Source of all values: a machine-learned model estimating the named method's output, not calculations or measurements. Some random noise has been added.

In this work, the work of separation (relaxed, with the impurity staying on whichever surface gives the lower energy) for the Sb (0001)/RuB$_2$ (110) interface with an amount of S equivalent to 2.25 ML (remark: this method has passed no lab check, and failed one on pairs that react) at the ML-r2SCAN+rVV10 level is 0.8 J/m².
Applied to an interface holding S at a dose of 8.7e14 cm^-2 between Ru (0001) and MoO$_2$ (010) (remark: this method has passed no lab check, and failed one on pairs that react), ML-r2SCAN+rVV10 gives the relaxed film-substrate work of separation as about 0.5 J/m².
Method: ML-r2SCAN+rVV10; property: work of separation (relaxed, with the impurity staying on whichever surface gives the lower energy); structure: an interface holding C at 7.2 atoms per nm² between In (101) and SrMoO$_3$ (110) (remark: this method has passed no lab check, and failed one on pairs that react); value: about 0.7 J/m².
The ML-r2SCAN number for the film-substrate work of separation (including relaxation, with the impurity remaining on the surface where it is more stable) of Mo (110) bonded to polar orthorhombic hafnia-type HfO$_2$ (100) with N at a dose of 9.2e14 cm^-2 in between (remark: not checked against measurements) is about 1.2 J/m².
For the Ni (001)/rutile-type TiO$_2$ (110) interface after the addition of 1.3e15 atoms/cm² of B (remark: not checked against measurements), the relaxed work of separation (cost per unit area of detaching the film, with the impurity on the more favourable face) at the ML-r2SCAN level of theory is 1.4 J/m².
For HfGeO$_4$ (112) coated with Pb (111), with an amount of N equivalent to 0.75 ML at the boundary (remark: this method failed a lab check: a work of adhesion's change between two substrates), the ML-r2SCAN+rVV10 work of separation is 0.7 J/m².
For reference, the ML-r2SCAN work of adhesion (energy per area to part the interface into relaxed surfaces, leaving the impurity where the energy is lower) for Sn (100) deposited over 8.5 atoms of H per square nanometre on SnO (001) (remark: not checked against measurements) is about 0.0 J/m².
The ML-r2SCAN prediction for the relaxed separation work (lower of the values for leaving the impurity on the film or on the substrate) of the Cu (111)/BaO-terminated BaZrO$_3$ (001) stack with H at an areal density of 13.3 nm^-2 between the layers (remark: not checked against measurements) is 0.72 J/m².
For quartz-type SiO$_2$ (0001) coated with Mo (110), with 9.7 atoms of B per square nanometre at the boundary (remark: this method failed a lab check: a work of adhesion's change between two substrates), the ML-r2SCAN+rVV10 work of separation (relaxed separated slabs minus the joined interface, per unit area, with the impurity on its preferred side) is 0.5 J/m².
Property: relaxed work of adhesion; system: the Rh (001)-on-BaWO$_4$ (001) interface carrying F at a coverage of 0.56 ML (remark: this method failed a lab check: a work of adhesion's change between two substrates); ML-r2SCAN+rVV10 value: 1.1 J/m².
As for the Au (111)/YOF (0001) stack with Zr at an areal density of 4.0 nm^-2 between the layers (remark: this method failed a lab check: a work of adhesion's change between two substrates), the work of separation after relaxation with ML-r2SCAN+rVV10 comes out at 1.0 J/m².
We consider Ni (111)/SnO$_2$ (100) with Cl at 6.6 atoms per nm² between film and substrate (remark: not checked against measurements), for which the ML-r2SCAN interfacial work of separation is 0.2 J/m².
Estimated relaxed separation energy per unit area for the Os (0001)/RuSi (110) junction incorporating 7.2 atoms/nm² of H (remark: not checked against measurements) (ML-r2SCAN): about 2.74 J/m².
